Approximate values: calculated results with some random noise added.

Note on a complex of Zr on the Al site and Zr on the Al site in α-Al₂O₃: (+/2+) double donor level above the valence band with approximate r2SCAN meta-GGA is 4.0 eV.
The predicted (+/2+) double donor level above the valence band for a complex of La on the Al site and Ga on the Al site in alpha-Al₂O₃ (R3̄c), using approximate r2SCAN meta-GGA, is about -0.31 eV.
The approximate HSE06 hybrid DFT prediction for the (2−/0) transition level above the valence band of a complex of the Hf vacancy and Ti on the Hf site in hafnon (HfSiO₄) is 1.9 eV.
For a complex of Si on the Hf site and S on the O site in monoclinic HfO₂ (remark: S_O–Si_Hf(+4) has rearranged away from the named sites; a level of S_O–Si_Hf may be missing), the (0/4+) transition level above the valence band expected from approximate PBE0 is about 2.5 eV.
The approximate r2SCAN meta-GGA number for the (−/0) acceptor level above the valence band of a complex of the O vacancy and N on the O site in Cu₂O (Pn3̄m) is 0.23 eV.
